Estimates, from a fitted model

Columns: ML-estimated thermal conductivity κ [W/m·K]; ML-estimated enthalpy of formation [eV per atom]
YbVSb is 3.87 -0.68
RbK₂I₃ is 1.46 -1.69
LiAgSe is 1.02 -0.73
H3P3S9Fe2 is 2.66 -0.37
TaRb₃Se₄ is 0.76 -1.29
Cu₃NbS₃.₉₃Se₀.₀₇ (#215) is 3.85 -0.71
Tl4PbCl6 is 0.317 -1.10
Ag₃TaSe₄ is 0.97 -0.45